About these data: all values are estimated by a machine-learned model of the named method and are neither calculated nor measured. Some random noise has been added.

What does surrogate HSE06 give for the pair binding energy (energy of the isolated neutral defects minus that of the neutral pair) of SiGe (F-43m) containing the Ga_Ge substitutional defect and the Ni_i defect as nearest neighbours? about 1.4 eV.
We consider the Na_Ge substitutional defect paired with an interstitial Ag atom at nearest-neighbour distance in germanium, for which the surrogate HSE06 binding energy (cost of moving the two defects far apart, all species neutral) is 3.15 eV.
Checked the surrogate HSE06 pair stabilization energy (energy saved by combining two neutral defects into a neutral complex) for a substitutional Te atom and a single Zn interstitial side by side in Ge (Fd-3m) and got 0.6 eV.
For a single Pd interstitial adjacent to an interstitial Ru atom in silicon, surrogate HSE06 gives the association energy (energy released on pairing, with all species neutral) as about 1.4 eV.
Within surrogate HSE06, the neutral-pair binding energy (positive when the pair is more stable than its separate neutral parts) for a defect pair in Si (Fd-3m) with the Bi-on-Si substitution next to a substitutional Y atom comes to 2.5 eV.
For a vacancy whose nearest neighbours include one N and three Bi in silicon (remark: all defects neutral), the overall binding energy expected from surrogate HSE06 is 7.91 eV.
Within the surrogate HSE06 approximation, the total vacancy-dopant binding energy for a monovacancy with two Mg and two P substituted in its first shell in silicon (remark: all defects neutral) takes the value 6.78 eV.
Within surrogate HSE06, the total vacancy-dopant binding energy for a vacancy decorated with two Si and two In on adjacent substitutional sites in germanium (remark: all defects neutral) comes to 2.3 eV.
Surrogate HSE06 | C at an interstitial site directly beside the Mg_Ge substitutional defect in SiGe | pair dissociation energy (energy needed to split the neutral pair into isolated neutral defects) | about 2.60 eV
Using surrogate HSE06, we find that the neutral-pair binding energy for the Ga_Ge substitutional defect paired with Na at a site normally held by Si at nearest-neighbour distance in SiGe is 1.1 eV.
The short answer is that the surrogate HSE06 neutral-state binding energy for an interstitial Cu atom paired with an extra Al atom between lattice sites at nearest-neighbour distance in silicon is 0.8 eV.
Entry for a vacancy decorated with two Sb and one B on adjacent substitutional sites in Ge: surrogate HSE06 total association energy (energy released when the vacancy and all dopants come together, all species neutral) = about 3.1 eV.
In the case of Si (Fd-3m) with an extra O atom between lattice sites sitting right next to the Ag interstitial, the pair dissociation energy (energy needed to split the neutral pair into isolated neutral defects) from surrogate HSE06 is 0.3 eV.
